1. InMoSc3Si4(001) (space group Cmc2_1): ML-r2SCAN surface energy 1.33 J/m2
2. amorphous Y37Hf30C21Si12 oxide: ML-r2SCAN+rVV10 (remark: a learned potential made the glass) Young's modulus 105 GPa
3. amorphous As89La11 oxide: ML-HSE06 (remark: a learned potential made the glass) estimated gap with tail states 4.46 eV
4. HfAl3 on AlGaSb2(001): ML-r2SCAN with HSE06 band edges (remark: this method failed a lab check) electron barrier 0.41 eV
5. GaTa4La3O16 (space group Immm): ML-r2SCAN electronic permittivity by r2SCAN 4.78
6. GaSbO4 (space group P3_121): ML-r2SCAN mean linear thermal expansion at 300 K 8.4 ppm/K
7. InSb/ZnTe on GaSb(110): ML-HSE06+SOC (remark: this method failed a lab check) hole barrier from the first layer into the second 1.13 eV
8. amorphous Co83Bi17 oxide: ML-r2SCAN+rVV10 (remark: a learned potential made the glass) formation energy -1.53 eV/atom